compound & space group & functional & result \\
\hline
Hf1 Ir3 Zn2 & Cmmm, orthorhombic & ML-r2SCAN & unscreened free-electron (Drude) plasma energy 4.76 eV \\
Br2 O2 S1 & Fdd2, orthorhombic & ML-r2SCAN+rVV10 shifted to the HSE06 gap & refractive-index anisotropy at 589 nm 0.31 \\
Ag1 Al2 Ba1 O6 & C2/c, monoclinic & ML-r2SCAN & elastic constant C13 61 GPa \\
V2IrS6 & C2/m & ML-r2SCAN+rVV10 & interband imaginary permittivity ε″ at 3 eV 10.4 \\
Mo5 W1 & Cmmm, orthorhombic & ML-r2SCAN & perceptual lightness L* 81.3 \\
C6 Fe1 Mg2 O18 Zn3 & P-1, triclinic & ML-r2SCAN+U & magnetisation μ0M 0.113 T \\
Ag2 F5 Mg1 & Pbcn, orthorhombic & ML-r2SCAN & interband imaginary permittivity ε″ at 3 eV 0.393 \\
Bi1 Li3 Pd2 & R-3, rhombohedral & ML-r2SCAN & cohesive energy 2.99 eV/atom \\
LiCa2Tl2CuPO9 & P-1 & ML-r2SCAN & vibrational free energy at 50 K 66.3 meV atom⁻¹ \\
Na2 P4 Sn1 Zn3 & C222, orthorhombic & ML-r2SCAN+rVV10 & ρ 3.98 g cm⁻³ \\
P6 Ta5 Ti5 & Amm2, orthorhombic & ML-r2SCAN & vibrational free energy at 50 K 44.3 meV atom⁻¹ \\
Ba11V12O36 & P1 & ML-r2SCAN+U & energy offset of the next same-spin conduction band 0.03 eV \\
Ba2 K3 S9 Sc3 & P1, triclinic & ML-r2SCAN shifted to the HSE06 gap & ideal solar cell efficiency η (thickness L = 0.5 μm, direct absorption) 4.1 % \\
SrAlGeH & P3m1 & ML-r2SCAN & Debye temperature TD 406 K \\
Al1 Ga14 In1 & Amm2, orthorhombic & ML-r2SCAN & elastic constant C12 51 GPa \\
Au2 O10 S3 & Cmc21, orthorhombic & ML-r2SCAN+rVV10 and r2SCAN & maximum polar LO phonon wavenumber 1333 cm⁻¹ \\